Estimated by a model fitted to DFT

formula  space group  system  theory  remark  transition level ε(2-/3-) measured from the VBM [eV]
HfO2  Pca21  W–Te complex (W(Hf)–Te(O))  estimated HSE  shallow levels aren't counted  5.07